Approximate values: calculated results with some random noise added.

What does approximate r²SCAN give for the upper-bound migration energy E_m parallel to the (2 0 -1) plane of vacancy-assisted diffusion of substitutional Zn on Al sites in aluminum(III) oxide (C2/m, θ-phase, q=-4) (remark: The guest and the vacancy have formal charges of one sign, so they may repel, and be kept together only by the definition)? 2.9 eV.
The approximate HSE06 number for the pair binding energy (neutral pair from neutral constituents, > 0 is attractive) of the Cu–Li complex (Cu(Zn)–Li(Zn)) in zinc monoxide (remark: a level of Li_Zn(0) may be missing; Li_Zn probably holds its hole too weakly here) is about 1.14 eV.
With approximate HSE06, the pair binding energy (neutral pair from neutral constituents, > 0 is attractive) for Fe on Ga's site next to Sn on Ga's site in wurtzite GaN (P63mc) is 0.90 eV.
Note that the approximate HSE06 energy on the Ga site in the first atomic layer of Al0.5Ga0.5As relative to the main interface site for a substitutional Sn impurity (Al or Ga site) at the Al0.5Ga0.5As/GaAs(001) interface (areal density 1.56 × 10¹⁴ cm⁻²) is about -0.02 eV.
For the N–N complex (N(O)–N(O)) in rutile tin(IV) oxide (P4_2/mnm), approximate HSE06 gives the metastable (2+/+) CTL below the CBM as 0.3 eV.
For Se_Si at the a-Ti0.50(Si,Ge)0.50/Si0.5Ge0.5 interface (wide sample 1, layer 2, site 1, nearest neighbors: 3 Ge, 1 Si), the impurity segregation energy from the bulk at the approximate r²SCAN (VASP, relaxed) level of theory is -1.50 eV.
The approximate r²SCAN+rVV10 with HSE06 band edges valence band offset of Lu2O3 with respect to SrO for bixbyite Lu2O3(100)/cubic SrO(100) is about -0.57 eV.
For the valence band offset of Ge with respect to AgAlSe2 for cubic Ge(111)/tetragonal AgAlSe2(110), the approximate r²SCAN+rVV10 with HSE06 band edges value is about 1.5 eV.
Within the approximate r²SCAN+rVV10 approximation, the separation work for a cubic TaN(100)/tetragonal CuAl2(211) stack takes the value about 2.12 J/m2.
In the approximate r²SCAN description of Ti on Ga's site next to a vacancy of Ga in beta-Ga2O3 (C2/m), the (0/2-) CTL above the VBM is about 0.94 eV.
Method: approximate r²SCAN+rVV10 with HSE06 band edges; property: valence band offset of Bi2Te2Se with respect to PtSe2; structure: a vertical PtSe2/Bi2Te2Se heterostructure of monolayers (remark: this method failed a lab check: barrier for holes); value: about 0.2 eV.
We consider the InAs/GaSb(001) heterojunction with an interfacial P_Sb defect (areal density 1.33 × 10¹⁴ cm⁻²), for which the approximate r²SCAN impurity segregation energy (interface minus bulk GaSb) is -0.1 eV.
Note on Zn substituting for Ge or Si at the Si0.75Ge0.25/Si(110) heterointerface (areal density 1.19 × 10¹⁴ cm⁻²) (remark: the alloy is an ordered stand-in): dopant segregation energy (interface minus Si bulk) with approximate r²SCAN is -0.18 eV.
Here the pair binding energy (neutral pair from neutral constituents, > 0 is attractive) for the F–F complex (F(O)–F(O)) in rutile germanium(IV) oxide is given by approximate HSE06 as about 0.07 eV.
The predicted p-type Schottky barrier for CaGe on GaN(10-10) (remark: this method failed its lab check), using approximate r²SCAN with HSE06 band edges, is 2.7 eV.
Using approximate HSE06 with spin–orbit coupling, we find that the conduction band offset of In0.3125Ga0.6875P with respect to AlAs0.75P0.25 for the AlP0.25As0.75/Ga0.6875In0.3125P interface on GaAs(001) is 0.32 eV.
